ML-r²SCAN gives YBi3Se6(001) (P2_1/m, no. 11) an ionization potential of 5.6 eV.

ML-r²SCAN+rVV10 predicts that a rhombohedral GeTe(11-20)/cubic ZnGa2O4(100) junction (remark: this method failed a lab check) has a work of separation of 1.2 J/m².

ML-r²SCAN+rVV10 predicts that amorphous Ge33Sb13Te54 (remark: a learned potential made the glass) has a Young's modulus of 25 GPa.

ML-r²SCAN+rVV10 gives amorphous Ti72Y13Si11Ta4 oxide (remark: a learned potential made the glass) a Young's modulus of 114 GPa.

ML-r²SCAN predicts that Na2HgO2 (I4/mmm, no. 139) has a bulk modulus of 47 GPa.

ML-r²SCAN predicts that the neutral V_Ge defect in Ag2MgGeS4 (I-4, no. 82) (Ge-rich) has a formation energy of 4.4 eV.

ML-r²SCAN+rVV10 with HSE06 band edges gives cubic ScAuSn(110) on top of rhombohedral RbLaS2(0001) a valence offset (film less substrate) of 0.5 eV.

ML-r²SCAN predicts that Y in Pd at 600 K has a free energy of segregation to grain boundaries of -0.4 eV.

ML-r²SCAN gives cubic sodium tetrathioantimonate an electronic permittivity of 4.4.

ML-r²SCAN on a learned potential's paths gives samarium diffusing interstitially in Sm4CrCu63Pd4Pb2 (P4/mbm, no. 127) (path: the easiest) a migration barrier of 1.3 eV.

ML-r²SCAN+rVV10 gives amorphous Ge42Ba15Se43 (remark: a learned potential made the glass) a formation energy of -0.5 eV/atom.

ML-r²SCAN with HSE06 band edges predicts that interstitial Ag in BN (F-43m) (remark: further charges may be stable) has a transition level above valence band (0/-1) of 4.4 eV.

ML-r²SCAN+U gives YFe3(BO3)4 (yttrium ferroborate) (R32, no. 155) (remark: without LO-TO splitting) a highest zone-center phonon frequency of 1310 cm⁻¹.

ML-r²SCAN gives CuAlW2O8 (P2/c, no. 13) a bulk modulus of 154 GPa.

ML-r²SCAN with HSE06's shift predicts that amorphous 67.5WO3–32.5Al2O3 (mol%) (remark: a learned potential made the glass; this method failed a lab check) has a predicted Tauc gap of 4.3 eV.

ML-r²SCAN+U predicts that La3GdZr4O12 (C2/c, no. 15) has a mean electron effective mass of 2.0 electron masses.